Machine-learning estimates, not calculations

| formula | space group | case | method | remark | result |
|---|---|---|---|---|---|
| polar orthorhombic HfO2 | - | Fe on Hf's site next to a vacancy of O | ML-predicted HSE06 | - | charge-conserving binding energy for Fe_Hf(0) + v_O(+2) → Fe_Hf–v_O(+2) 0.64 eV |
| zinc-blende InP | - | Be_In-Cu_In complex | ML-HSE06 | - | pair binding energy (Be_In(-1) + Cu_In(0) → Be_In–Cu_In(-1)) 0.14 eV |
| 3C-SiC | - | one C atom in an interstitial position with Bi on the C sublattice as its nearest neighbour | ML-HSE06 | shallow levels aren't counted | thermodynamic charge transition level (+2/+1) from the valence band 0.9 eV |
| wurtzite GaN | - | Cl_N-N_i complex | ML-HSE06 | shallow levels aren't counted | E(+3/+1) − E_VBM 0.26 eV |
| α-Al2O3 | - | 1NN complex of Si on the O sublattice with interstitial Na | estimated HSE06 | shallow levels aren't counted | ε(+3/+1) referenced to the valence band edge 2.68 eV |
| monoclinic ZrO2 | - | Cu_i-O_i complex | surrogate HSE06 | - | binding energy associated with Cu_i(+1) + O_i(-2) → Cu_i–O_i(-1) 0.78 eV |
| cubic Y2O3 | - | nearest-neighbor pair of iron replacing an yttrium atom and substitutional fluorine on the oxygen sublattice | ML-estimated HSE06 | shallow levels aren't counted | transition level above valence band (0/-1) 5.03 eV |
| Hf0.5Zr0.5O2 in hafnia's polar orthorhombic form, with Hf and Zr in alternate (001) planes | - | 1NN complex of substitutional Ti on the Zr site with W on the Hf sublattice | ML-predicted HSE06 | - | fixed-charge binding energy for Ti_Zr(0) + W_Hf(+2) → Ti_Zr–W_Hf(+2) 0.29 eV |
| silicon | - | Bi on Si's site next to Zr on Si's site | estimated HSE06 | shallow levels aren't counted | ε(+1/0) above the valence band maximum 1.14 eV |
| rutile SnO2 | - | Co_i-H_i complex | ML-predicted HSE06 | - | charge-conserving binding energy for Co_i(+2) + H_i(+1) → Co_i–H_i(+3) -0.64 eV |
| C | Fd-3m | complex of B at a C site and a K_i interstitial | ML-predicted HSE06 | - | pair binding energy for a Fermi level at the conduction band's bottom 1.24 eV |
| AlN | P63mc | Sb in interstitial configuration [+1], wurtzite | ML-HSE06 | - | hopping barrier for long-range diffusion 1.5 eV |